Values estimated by a neural network (not first-principles results):

an ML model of a dielectric-dependent hybrid + SOC predicts that the Sr0.5Ba0.5HfO3–Na0.5K0.5TaO3 heterointerface, (001) orientation, at the in-plane lattice constant of SrTiO3 (remark: this method failed a lab check) has a band offset VBM(Ba0.5Sr0.5HfO3) − VBM(K0.5Na0.5TaO3) of -0.02 eV. ML-r2SCAN meta-GGA gives Sc3Ir2Ge3 (Cmcm) an estimated energy gap of 0.00 eV.